Estimated by a model fitted to DFT

ML-estimated HSE06 run on aluminium nitride, Li–Li defect pair (Li_Al–Li_i) finished: binding energy (positive if they attract) (Li_Al(-2) + Li_i(+1) → Li_Al–Li_i(-1)) = 2.01 eV
surrogate r2SCAN run on ordered ferroelectric hafnium zirconate (#7), migration of the S interstitial, net charge 0 finished: migration barrier = 0.84 eV